At the ML-r2SCAN+rVV10 level, a-Si29.7Ge3.7O66.7 (remark: a learned potential made the glass) shows a density of 2.38 g/cm³.

According to ML-r2SCAN+rVV10, the VC(001)/Al3Sc(111) interface (remark: this method failed a lab check) has a work of separation of 2.09 J/m².

According to an ML model of a dielectric-dependent hybrid+SOC, the BaTi0.25Zr0.75O3/LaY0.25Sc0.75O3 heterojunction grown on NdScO3(001) (remark: this method failed a lab check) has an electron barrier from the first layer into the second of 2.19 eV.

At the ML-r2SCAN+rVV10 with HSE06 band edges level, Pnma Ca3SiO(001) on P63mc GaN(11-20), fit 3 shows a valence offset (film less substrate) of 2.80 eV.

According to ML-HSE06+SOC, the Cd0.5Zn0.5Se/InP0.375As0.625 heterojunction grown on Zn0.75Cd0.25Se(001) (remark: this method failed a lab check) has an electron barrier from the first layer into the second of -0.21 eV.

According to ML-HSE06+SOC, the Al0.6875In0.3125P/In0.3125Al0.6875As0.6875P0.3125 heterojunction grown on GaAs(001) (remark: this method failed a lab check) has a hole barrier from the first layer into the second of -0.40 eV.

At the ML-r2SCAN level, Mg2Pd4Al3 (C2/m) shows a plasma frequency of 6.19 eV.

At the ML-r2SCAN level, Sc2Ru3Al (P63/mmc) shows an estimated band gap of 0.00 eV.

At the ML-r2SCAN+rVV10 level, La4Si2PO8Cl (P21, #4) shows an estimated band gap of 2.23 eV.

According to ML-r2SCAN+rVV10 with HSE06 band edges, the cubic KF(100)/trigonal SrMg2Bi2(10-11) interface has a valence offset (film less substrate) of -6.76 eV.

At the ML-r2SCAN+rVV10 level, BiNbO3(O2) (P21/m, #11) shows an electron effective mass of 0.57 electron masses.

According to ML-r2SCAN+rVV10, a-GeSbTe (atomic ratio Ge:Sb:Te = 15:12:73) (remark: a learned potential made the glass) has a Young's modulus of 20.5 GPa.

According to ML-r2SCAN, Ni3Rh5 (Cmmm, #65) has a bulk modulus of 238 GPa.

According to ML-r2SCAN+D3, a-GaGeTe (atomic ratio Ga:Ge:Te = 14:11:75) (remark: a learned potential made the glass) has a formation energy of -0.04 eV/atom.

According to ML-r2SCAN, the NbWMo (010) surface (Fmm2, #42) has a surface energy of 2.96 J/m².

At the ML-HSE06+SOC level, the InP0.0625As0.9375/AlSb0.9375As0.0625 heterojunction grown on InP(001) (remark: this method failed a lab check) shows an electron barrier from the first layer into the second of 1.03 eV.

At the ML-r2SCAN with HSE06 band edges level, a substitutional vanadium impurity at the Bi site in silver bismuth diselenide (AgBiSe2) (R-3m, #166) (remark: further charges may be stable) shows a transition level above valence band (0/-1) of 0.33 eV.

According to ML-RPBE, the ScTi4N5 (130) surface (I4/m, #87) has an adsorption energy of O by RPBE of -0.41 eV.

According to ML-r2SCAN with HSE06 band edges, Hf3Rh5 on Si(110), with Zr segregation (remark: this method failed a lab check) has an electron barrier of 0.53 eV.

According to ML-r2SCAN, Pd6Sn5 (C2/c, #15) has an estimated band gap of 0.00 eV.

According to ML-r2SCAN, NiGa on Si(110), with Au segregation has an interface energy of 0.58 J/m².

At the ML-r2SCAN+rVV10 with HSE06 band edges level, a substitutional Br impurity at the S site in AgGaTeS (Cc, #9) (at the defect's most favorable μ limit) (remark: further charges may be stable) shows a formation energy with Fermi level in mid gap of 0.97 eV.

According to ML-r2SCAN+rVV10, monolayer α-In2Se3 (octahedral In down) supported on IrTe2 has a unrelaxed work of separation of 0.33 J/m².

According to an ML model of a dielectric-dependent hybrid+SOC, the SrHfO3/CaSnO3 heterojunction grown on PrScO3(001) (remark: this method failed a lab check) has an electron barrier from the first layer into the second of -2.00 eV.

According to ML-r2SCAN and HSE06, Nd6FeSi2S14 (P3, #143) has a static dielectric constant of 15.6.

At the ML-r2SCAN level, LaPtAuSn2 (P4/nmm, #129) shows a bulk modulus of 103 GPa.

At the ML-r2SCAN+rVV10 level, a-AlGaSeS (atomic ratio Al:Ga:Se:S = 44:23:27:6) (remark: a learned potential made the glass) shows a density of 3.84 g/cm³.

According to ML-r2SCAN+rVV10 with HSE06 band edges, cubic Na(110) on orthorhombic InBr(110) (remark: this method failed a lab check) has an electron barrier of 0.09 eV.

According to ML-r2SCAN with HSE06 band edges, a substitutional Fe impurity at the P site in ruthenium diphosphide (RuP2) (Pnnm, #58) (at the defect's most favorable μ limit) (remark: further charges may be stable) has a formation energy with Fermi level in mid gap of 2.55 eV.

At the ML-r2SCAN level, a neutral vacancy on the Zn sublattice in Lu2AgZn (Fm-3m, #225) (Zn-rich limit) shows a formation energy of 1.55 eV.

According to ML-r2SCAN+rVV10, a-Bi13.1Te11.2Pb9.3Ti5O61.4 (remark: a learned potential made the glass) has a formation energy of -1.54 eV/atom.

At the ML model of a dielectric-dependent hybrid+SOC level, the β-Ga1.5In0.5O3/β-AlGa0.5In0.5O3 heterojunction grown on β-AlIn0.25Ga0.75O3(010) (remark: this method failed a lab check) shows an electron barrier from the first layer into the second of 0.54 eV.